Surrogate-model predictions

With ML-r2SCAN, we obtain for interstitially diffusing As [+5] in SnO (tetragonal) a diffusion barrier of 1.37 eV. With ML-predicted r2SCAN, we obtain for Y_N bound to a nearest-neighbour N vacancy in rock-salt TiN an activation energy for migration of 3.81 eV. With ML-predicted r2SCAN, we obtain for vacancy-mediated Te_O (V_O partner) in charge state 0 in HfO2 (polar orthorhombic) a migration barrier of 3.03 eV. Calculations on Ge on interstitial sites, q = 0 in bixbyite In2O3 with surrogate r2SCAN yield an activation energy for migration of 1.18 eV. With ML-HSE, we obtain for diffusion of interstitial vanadium in bulk 2H-MoS2 (P6_3/mmc) (neutral) a migration barrier of 1.31 eV. With ML-r2SCAN, we obtain for vacancy-mediated Sr_Al (V_Al partner) [-4] in AlN (P63mc) (wurtzite) a hopping barrier for long-range diffusion of 2.9 eV. With estimated r2SCAN, we obtain for Mn on interstitial sites carrying total charge 0 in Si2N2O (orthorhombic) an energy barrier for diffusion (excluding formation) of 0.41 eV. Calculations on Cu migration by the interstitial mechanism in MgO (Fm-3m) (rock-salt, charge -1) with ML-predicted r2SCAN yield an energy barrier for diffusion (excluding formation) of 0.72 eV.